# Properties predicted by machine learning for materials that may not exist

Q: What does ML-r²SCAN+rVV10 give for Ag₃F₆U (space group Fmmm, orthorhombic)?
A: The square root of the mean-square Fermi velocity is 2.64 ×10⁵ m/s.

Q: What does ML-r²SCAN give for Al₅InLa₅ (space group P6̄m2, hexagonal)?
A: The B/G is 1.77.

Task: estimate the ML-r²SCAN result for Zr3TaWN3 (space group P4/nmm).
Answer: D(EF) 0.325 per eV per atom

Task: estimate the ML-r²SCAN+U result for AlCdHfO₆ (space group P4₂nm, tetragonal).
Answer: C33 268 GPa

Task: estimate the ML-r²SCAN+U result for CdLaO₄ (space group P1̄, triclinic) (at 300 K).
Answer: frequency at 50% cumulative lattice thermal conductivity 48.6 1/cm

Task: estimate the ML-r²SCAN+rVV10 shifted to the HSE06 gap result for Hf₃O₇ (space group P2₁/m, monoclinic).
Answer: threshold energy for direct absorption of 1 per micrometer 5.29 eV

Q: What does ML-r²SCAN give for O₅OsRbSr₂ (space group Immm, orthorhombic)?
A: The density ρ is 6.37 g/cm^3.

Task: estimate the ML-r²SCAN+rVV10 result for HoSbTe₃ (space group R3̄m, rhombohedral).
Answer: energy separation ΔE to the next valence band 0.547 eV